Estimated by a model fitted to DFT

[ML-HSE06] monoclinic ZrO2 [P21/c], N occupying one O site next to one O atom in an interstitial position (remark: shallow levels aren't counted): ε(+1/-1) measured down from the conduction band edge = 2.64 eV
[estimated HSE06] Cu2O [Pn-3m], one Re atom in place of a host Cu atom in the first coordination shell of a vacancy left by a missing O atom (remark: shallow levels aren't counted): +1/0 level below the conduction band minimum = 0.48 eV
[ML-predicted HSE06] silicon, oxygen in place of one silicon atom next to interstitial manganese (remark: shallow levels aren't counted): distance of the 0/-1 level below the conduction band = 0.04 eV
[ML-predicted HSE06] rutile TiO2, nearest-neighbor pair of an extra, interstitial potassium atom and fluorine on the oxygen site (remark: shallow levels aren't counted): +2/+1 transition level relative to the CBM (downward) = 0.25 eV
[ML-HSE06] cubic BN, K_i interstitial beside gallium on the nitrogen site (remark: shallow levels aren't counted): E_C − ε(+2/+1) = 4.67 eV
[ML-HSE06] θ-Al2O3 [C2/m], O monovacancy with the Be_i defect as its nearest neighbour (remark: shallow levels aren't counted): +2/+1 level below the conduction band minimum = 1.84 eV
[ML-estimated HSE06] HfZrO4 [Pc], Al on the Zr sublattice adjacent to interstitial N, an ordered alloy (remark: shallow levels aren't counted): energy of the -1/-2 transition below the conduction band bottom = 2.58 eV
[ML-estimated HSE06] HfO2 [Pca21], Y_Hf-Na_i complex (remark: shallow levels aren't counted): charge transition level (+1/0) below the conduction band minimum = 5.64 eV
[surrogate HSE06] hexagonal La2O3, Ga at a site normally held by La as a nearest neighbour of the Li interstitial (remark: shallow levels aren't counted): ε(+1/-1) measured down from the conduction band edge = 1.1 eV
[ML-HSE06] wurtzite GaN [P63mc], nearest-neighbor pair of a nickel atom occupying a gallium site and cadmium on the gallium site (remark: shallow levels aren't counted): 0/-1 transition level relative to the CBM (downward) = 2.44 eV